Machine-learning estimates, not calculations

Compound	Theory	Separation work [J/m²]
rhombohedral CdCl2(0001)/trigonal AgScSe2(10-10)	ML-r2SCAN+rVV10	0.2
Chevrel-phase Mo3Te4(11-20)/L10 MnPt(001)	ML-r2SCAN+rVV10	1.75